Estimates for ideal, clean interfaces

Within ML-estimated r2SCAN+rVV10, BaNbO3(100) on ZrRu(110) is found to have a work of separation (WoS) of 2.29 J/m².